Machine-learning estimates, not calculations

formula & symmetry & system & functional & remark & result \\
\hline
rhombohedral LaAlO3 & R-3c & I on O's site next to a vacancy of La & ML-HSE06 & - & pair binding energy (> 0 is attractive) for I$_{\mathrm{O}}^{+}$ + v$_{\mathrm{La}}^{3-}$ -> (I$_{\mathrm{O}}$-v$_{\mathrm{La}}$)$^{2-}$ 1.77 eV \\
3C-SiC & - & fluorine-vacancy pair (F$_{\mathrm{i}}$–v$_{\mathrm{C}}$) & ML-HSE06 & - & pair binding energy (> 0 is attractive) for E$_F$ at the VBM 1.66 eV \\
wurtzite AlN & P6$_3$mc & chromium-selenium pair (Cr$_{\mathrm{i}}$–Se$_{\mathrm{N}}$) & surrogate HSE06 & shallow levels aren't counted & (4+/3+) charge transition level above the VBM 0.19 eV \\
zircon (ZrSiO$_4$) & - & zinc-arsenic pair (Zn$_{\mathrm{Si}}$–As$_{\mathrm{O}}$) & estimated HSE06 & - & pair binding energy (> 0 is attractive) for As$_{\mathrm{O}}^{-}$ + Zn$_{\mathrm{Si}}^{2-}$ -> (As$_{\mathrm{O}}$-Zn$_{\mathrm{Si}}$)$^{3-}$ -0.7 eV \\
HfZrO$_4$ & Pc & yttrium-barium pair (Y$_{\mathrm{Hf}}$–Ba$_{\mathrm{Zr}}$), long-range-ordered alloy & surrogate HSE06 & - & pair binding energy (> 0 is attractive) for neutral defects 0.46 eV \\
zinc-blende GaP & F-43m & Be on Ga's site next to Zr on Ga's site & ML-HSE06 & - & pair binding energy (> 0 is attractive) for E$_F$ at the VBM 0.44 eV \\
ceria (CeO$_2$) & Fm$\bar{3}$m & vanadium interstitial defect neighboring carbon incorporated on the oxygen sublattice & ML-HSE06 & - & pair binding energy (> 0 is attractive) for neutral defects 2.2 eV \\
cubic Y2O3 & Ia-3 & Ca on Y's site next to Cd on Y's site & ML-estimated HSE06 & shallow levels aren't counted & (+/0) charge transition level above the VBM 0.62 eV \\
2H-WS$_2$ & - & lanthanum-boron pair (La$_{\mathrm{W}}$–B$_{\mathrm{W}}$) & estimated HSE06 & shallow levels aren't counted & (-/2-) charge transition level above the VBM 0.87 eV \\
zincite (ZnO) & - & fluorine-barium pair (F$_{\mathrm{O}}$–Ba$_{\mathrm{Zn}}$) & estimated HSE06 & - & pair binding energy (> 0 is attractive) for Ba$_{\mathrm{Zn}}^{0}$ + F$_{\mathrm{O}}^{+}$ -> (Ba$_{\mathrm{Zn}}$-F$_{\mathrm{O}}$)$^{+}$ 0.37 eV \\
hexagonal BN & - & vacancy-tantalum pair (v$_{\mathrm{B}}$–Ta$_{\mathrm{B}}$) & estimated HSE06 & shallow levels aren't counted & (0/-) charge transition level below the CBM 2.44 eV \\
Ge & Fd$\bar{3}$m & cobalt hopping between interstitial positions, diamond-cubic, doubly positive & estimated r2SCAN & - & migration barrier 0.39 eV \\
bixbyite In$_2$O$_3$ & Ia$\bar{3}$ & molybdenum-manganese pair (Mo$_{\mathrm{In}}$–Mn$_{\mathrm{In}}$) & surrogate HSE06 & shallow levels aren't counted & (4+/3+) charge transition level below the CBM 2.23 eV \\
wurtzite GaN & - & sodium-indium pair (Na$_{\mathrm{Ga}}$–In$_{\mathrm{Ga}}$) & surrogate HSE06 & - & pair binding energy (> 0 is attractive) for neutral defects 0.04 eV \\
rutile SnO$_2$ & P4$_2$/mnm & chlorine-arsenic pair (Cl$_{\mathrm{O}}$–As$_{\mathrm{O}}$) & estimated HSE06 & shallow levels aren't counted & (+/0) charge transition level above the VBM 1.88 eV \\
β-Si$_3$N$_4$ & P6$_3$/m & vacancy-cadmium pair (v$_{\mathrm{N}}$–Cd$_{\mathrm{Si}}$) & surrogate HSE06 & - & pair binding energy (> 0 is attractive) for E$_F$ at the VBM 2.71 eV \\
sinoite (Si$_2$N$_2$O) & - & carbon-arsenic pair (C$_{\mathrm{N}}$–As$_{\mathrm{Si}}$) & surrogate HSE06 & - & pair binding energy (> 0 is attractive) for As$_{\mathrm{Si}}^{+}$ + C$_{\mathrm{N}}^{0}$ -> (As$_{\mathrm{Si}}$-C$_{\mathrm{N}}$)$^{+}$ 0.48 eV \\
GaSb-I & - & oxygen-vacancy pair (O$_{\mathrm{i}}$–v$_{\mathrm{Ga}}$) & ML-estimated HSE06 & - & pair binding energy (> 0 is attractive) for v$_{\mathrm{Ga}}^{3-}$ + O$_{\mathrm{i}}^{0}$ -> (v$_{\mathrm{Ga}}$-O$_{\mathrm{i}}$)$^{3-}$ 0.24 eV \\
hexagonal La2O3 & P-3m1 & Ga on La's site next to Si on La's site & estimated HSE06 & - & pair binding energy (> 0 is attractive) for Ga$_{\mathrm{La}}^{2-}$ + Si$_{\mathrm{La}}^{+}$ -> (Ga$_{\mathrm{La}}$-Si$_{\mathrm{La}}$)$^{-}$ 0.65 eV \\
zinc-blende InP & F-43m & Mg on In's site next to interstitial Fe & ML-estimated HSE06 & - & pair binding energy (> 0 is attractive) for E$_F$ at midgap 0.56 eV \\
zinc-blende SiGe & F-43m & F on Ge's site next to interstitial Cu, an ordered alloy & ML-HSE06 & - & pair binding energy (> 0 is attractive) for E$_F$ at the CBM 1.58 eV \\
monoclinic HfO$_2$ & - & vacancy-molybdenum pair (v$_{\mathrm{Hf}}$–Mo$_{\mathrm{Hf}}$) & surrogate HSE06 & shallow levels aren't counted & (4-/5-) charge transition level above the VBM 5.49 eV \\
cuprite Cu$_2$O & - & sulfur-sodium pair (S$_{\mathrm{O}}$–Na$_{\mathrm{Cu}}$) & ML-predicted HSE06 & - & pair binding energy (> 0 is attractive) for Na$_{\mathrm{Cu}}^{0}$ + S$_{\mathrm{O}}^{+}$ -> (Na$_{\mathrm{Cu}}$-S$_{\mathrm{O}}$)$^{+}$ 0.08 eV \\
InGaZnO4 & P2/m & Fe on Zn's site next to Fe on Zn's site, an ordered alloy & ML-predicted HSE06 & - & pair binding energy (> 0 is attractive) for neutral defects 0.12 eV \\